ReHf–a-SiO2 interface | ML-r²SCAN (remark: a learned potential made the glass; this method failed a lab check) | metal gate effective work function: 3.71 eV
largely disordered Al3Ru–a-HfSiO4 interface | ML-r²SCAN (remark: a learned potential made the glass; this method failed a lab check) | metal gate effective work function: 3.95 eV